Predictions of a model fitted to DFT for possibly hypothetical materials

[ML-r2SCAN] BeAl9BO16 (R3m): electron effective mass along c = 0.45 m₀
[ML-r2SCAN] Cs7Rb6V3Te14 (P212121): electron effective mass along c = 5.0 m₀
[ML-r2SCAN] ScF3 (I4/mmm): electron effective mass along c = 2.81 m₀
[ML-r2SCAN+U+rVV10] SrF5 (C2/c): electron effective mass along c = 4.2 m₀
[ML-r2SCAN] Ba5Bi2P6H2O21 (Immm): electron effective mass along c = 3.1 m₀
[ML-r2SCAN+rVV10] Cd4TeSe3 (P-4m2): electron effective mass along c = 0.098 m₀
[ML-r2SCAN] Gd(CN2)Cl (P21/m): electron effective mass along c = 17.4 m₀
[ML-r2SCAN+rVV10] GaCdCl3 (R-3): electron effective mass along c = 0.73 m₀
[ML-r2SCAN+rVV10] BaMgAsBr (R3m): electron effective mass along c = 0.78 m₀
[ML-r2SCAN] ZnAl2GeAs4 (P-42m): electron effective mass along c = 0.240 m₀
[ML-r2SCAN+rVV10] Fr2CsCa3F9 (P-42m): electron effective mass along c = 0.53 m₀
[ML-r2SCAN+U] MgMn6Nb4O18 (P3): electron effective mass along c = 10.0 m₀
[ML-r2SCAN] LiMgZr3ScN6 (Cm): electron effective mass along c = 0.62 m₀
[ML-r2SCAN] Sr3MgTaNbO9 (P21): electron effective mass along c = 1.24 m₀
[ML-r2SCAN] La2BiAs3O12 (I41/amd): electron effective mass along c = 1.42 m₀
[ML-r2SCAN+rVV10] Sn2OF2 (P21/m): electron effective mass along c = 0.72 m₀